Calculated results with some random noise added

## o-hafnium oxide (No. 29), yttrium-fluorine pair (YHf–FO)
approximate HSE06 results
(+/0) donor level above the valence band: 0.68 eV

## wurtzite AlN (P63mc), Ga on Al's site next to interstitial N
approximate HSE06 results
(+/0) donor level above the valence band: 1.58 eV

## α-alumina, vacancy-magnesium pair (VAl–MgAl)
approximate HSE06 results
remark: Mg_Al–v_Al(+1) can rearrange into a lower defect; the host may rearrange around Mg_Al–v_Al(+1); Mg_Al–v_Al(0) can rearrange into a lower defect; Mg_Al–v_Al can rearrange into a lower defect
(+/0) donor level above the valence band: 0.76 eV